Compound; Symmetry; Theory; Static permittivity
SrCu3O4; Pm-3n; ML-PBEsol+U; 15
La3SmZr4Cr8O26; P-1; ML-r2SCAN+U, with HSE06's ε∞; 21